Estimated by a model fitted to DFT

[ML-estimated r2SCAN+rVV10] Fd-3m SrPd2(111) on Fd-3m LaRu2(111): interfacial work of separation = 2.65 J m-2
[ML-estimated r2SCAN+rVV10] Pm-3m TiRe(100) on Pmmn Cu3Ge(100): interfacial work of separation = 3.76 J m-2
[ML-estimated r2SCAN+rVV10] NbAs(103) [I41md]/Zr2InN(10-10) [P63/mmc]: interfacial work of separation = 1.8 J m-2
[ML-estimated r2SCAN+rVV10] P63/mmc PtSn(10-10) on P21/m Bi2In4S9(100) (remark: this method failed a lab check: work of separation): interfacial work of separation = 0.47 J m-2
[ML-estimated r2SCAN+rVV10] Zr3Te(110) [I-4]/Si(100) [Fd-3m] (remark: this method failed a lab check: work of separation): interfacial work of separation = 4.12 J m-2
[ML-estimated r2SCAN+rVV10] Cu3TaSe4(110) [P-43m]/MoO3(100) [Pnma]: interfacial work of separation = 0.44 J m-2
[ML-estimated r2SCAN+rVV10] V3Sb(110) [Pm-3n]/WTe2(001) [Pmn21]: interfacial work of separation = 2 J m-2
[ML-estimated r2SCAN+rVV10] Fm-3m Xe(100) on Pnnm OsSb2(010): interfacial work of separation = 0.21 J m-2
[ML-estimated r2SCAN+rVV10] LaTaO4(100) [P21/c]/Rb3AuO(110) [Pm-3m]: interfacial work of separation = 1.08 J m-2
[ML-estimated r2SCAN+rVV10] Ir(001) on a MgTiO3(10−14) substrate (remark: this method failed a lab check: a work of adhesion's change between two substrates): interfacial work of separation = 1.3 J m-2
[ML-estimated r2SCAN+rVV10] VH2(111) [Fm-3m]/Nb3Sn(110) [Pm-3n]: interfacial work of separation = 3.62 J m-2
[ML-estimated r2SCAN+rVV10] Pd7Se4(010) [P21212]/RuAl(110) [Pm-3m]: interfacial work of separation = 3 J m-2
[ML-estimated r2SCAN+rVV10] Fm-3m TaC(100) on Fd-3m LiGa(111): interfacial work of separation = 1.32 J m-2
[ML-estimated r2SCAN+rVV10] NbO(100) [Pm-3m]/PtSn(10-10) [P63/mmc]: interfacial work of separation = 2.18 J m-2
[ML-estimated r2SCAN+rVV10] Ta(110) on a BeAl2O4(101) substrate (remark: this method failed a lab check: a work of adhesion's change between two substrates): interfacial work of separation = 2.17 J m-2
[ML-estimated r2SCAN+rVV10] Fd-3m Ge(111) on Fm-3m K2PdCl6(111): interfacial work of separation = 0.98 J m-2
[ML-estimated r2SCAN+rVV10] GdTaO4(001) [P2/c]/BaAu2P4(001) [Fddd]: interfacial work of separation = 0.84 J m-2
[ML-estimated r2SCAN+rVV10] Zr3AlN(021) [Cmcm]/PdAs2(100) [Pa-3]: interfacial work of separation = 3.29 J m-2
[ML-estimated r2SCAN+rVV10] Pt3Sn(111) on a Zr-terminated Zr2SnC(0001) substrate (remark: this method has passed no lab check, and failed one on pairs that react): interfacial work of separation = 4.61 J m-2
[ML-estimated r2SCAN+rVV10] Ni(111) [Fm-3m]/NiGe(001) [Pnma]: interfacial work of separation = 3.3 J m-2
[ML-estimated r2SCAN+rVV10] TiAl(101) on V-ended V3Si(001) (A15 structure) (remark: this method has passed no lab check, and failed one on pairs that react): interfacial work of separation = 3.82 J m-2
[ML-estimated r2SCAN+rVV10] Nb2AlC(0001) [P63/mmc]/PdCu3(100) [Pm-3m]: interfacial work of separation = 4.75 J m-2
[ML-estimated r2SCAN+rVV10] BiOF(001) [P4/nmm]/GaP(110) [F-43m]: interfacial work of separation = 0.62 J m-2
[ML-estimated r2SCAN+rVV10] P-3m1 Mg3Sb2(10-11) on Fm-3m PbTe(111): interfacial work of separation = 0.69 J m-2